compound; symmetry; method; rigidity modulus [GPa]
Pt31AuS32; Immm; ML-r²SCAN; 33.2
cubic GaNiTa; F4̄3m, No. 216; ML-r²SCAN; 103
rhombohedral magnesium hexafluorogermanate; R3̄, No. 148; ML-r²SCAN; 40.1
monoclinic Rh₁₁Ag₂Al₁₁Sc₃₄; Cm, No. 8; ML-r²SCAN; 39.3
triclinic Sn₁₅FeSe₁₆; P1, No. 1; ML-r²SCAN; 14.2
hexagonal Cu₄Sc₃Si₉C₈; P6₃/mmc, No. 194; ML-r²SCAN; 118
orthorhombic Pt₃Zr₂Si₄; Cmce, No. 64; ML-r²SCAN; 78
rhombohedral Zn₇Au₆; R3̄m, No. 166; ML-r²SCAN; 31.0